Properties predicted by machine learning for known or invented materials:

We ran ML-r2SCAN with HSE06 band edges on Sr on Ca's site in CaSr3TiN4 in Cm (in the growth that favours it most) (remark: further charges may be stable) and found that its defect formation energy at mid-gap is 0.05 eV. We ran ML-r2SCAN+rVV10 on monoclinic Nb5CoTe12 in No. 12 and found that its ωp is 1.91 eV. We ran ML-r2SCAN+rVV10 on monoclinic Cs2NaGaP2 in No. 12 (at a temperature of 300 K) and found that its phonon thermal conductivity of the isotopically pure crystal is 0.94 W/mK. We ran ML-HSE06 hybrid DFT on Ni on Hf's site in RbHfF5 in Cmce (remark: further charges may be stable) and found that its acceptor ionization energy (−/0) is 2.27 eV. When a film of Sr3Sn2O7(100) on BaSi2O5(100) is calculated with ML-r2SCAN+rVV10 (remark: this method failed a lab check), the ideal work of separation is 0.82 J/m^2. When the (100) surface of CuV2O6 in C2/c is calculated with ML-r2SCAN+U+rVV10, the IP is 8.36 eV. When KLuYSbO6 in P63/m is calculated with ML-HSE06 hybrid DFT, the predicted bandgap is 4.93 eV. When P63/mmc Ti2AlN(0001) on I41/a BaWO4(001) is calculated with ML-r2SCAN+rVV10 with HSE06 band edges (remark: this method failed a lab check), the Schottky barrier Φn is 1.08 eV. We ran ML-r2SCAN meta-GGA on the (001) surface of monoclinic CaTa2O(P4O13)(P2O7) in No. 12 (from the bulk band edges) and found that its IP is 8.22 eV. When W(110)/SnO2(110) (rutile type) is calculated with ML-r2SCAN+rVV10 with HSE06 band edges, the Schottky barrier Φn is -0.35 eV. When Rb2BaV2CoCu3O12 in P-3 is calculated with ML-r2SCAN+U, the me* is 11.1 m_e. When a dilute Cu solute in Zr in P63/mmc is calculated with ML-r2SCAN meta-GGA, the heat of solution with respect to the pure elemental solute is 0.58 eV. We ran ML-r2SCAN with hybrid band edges on amorphous Ta0.8Sn0.2O1.6 on top of GaN (remark: a learned potential made the glass; this method failed a lab check) and found that its conduction-band offset ΔEc (barrier for electrons) is 1.03 eV. When a neutral C vacancy in Y8C3O in R-3m (C-rich) is calculated with ML-r2SCAN meta-GGA, the ΔEf is 2.02 eV. When orthorhombic Bi4As3Se in No. 65 is calculated with ML-r2SCAN meta-GGA, the resistivity ρ at 300 K is 37.2 μΩ·cm. We ran ML-r2SCAN+rVV10 with HSE06 band edges on CuPd(110)/BaO-ended BaTiO3(001) (cubic perovskite type) and found that its Schottky barrier Φn is 1.97 eV. We ran ML-HSE06 hybrid DFT on monoclinic Hg2La8SnSe3S13 in No. 8 and found that its predicted bandgap is 2.32 eV. We ran ML-r2SCAN+rVV10 on Ba2Ca2BiTeS in I4mm and found that its E_form is -1.67 eV atom⁻¹. We ran ML-r2SCAN+rVV10 on the (11-21) surface of TbYF6 in P321 and found that its surface energy is 0.96 J/m^2. We ran ML-r2SCAN+rVV10 on a neutral N vacancy in Mg2ZrN3 in C2/m (N-rich) and found that its ΔEf is -0.48 eV. When tetragonal Ti3CrMn2 in No. 123 is calculated with ML-r2SCAN meta-GGA, the predicted bandgap is 0.00 eV. When (Lu,La)Ox-inserted amorphous SiO2/HfO2 at a cation dose of 3.6×10¹⁴ cm⁻² (50% Lu, 50% La) is calculated with ML-r2SCAN meta-GGA (remark: a learned potential made the glass; this method failed a lab check; the HfO2 is largely crystalline), the ΔVth is -0.449 V. When orthorhombic Pa2Ni8CuSi in No. 47 is calculated with ML-r2SCAN meta-GGA, the E_form is -0.41 eV atom⁻¹. When Ga32Ge29Se7S32 glass is calculated with ML-r2SCAN with HSE06's shift (remark: a learned potential made the glass; this method failed a lab check), the predicted optical gap E_opt from Tauc extrapolation is 1.06 eV.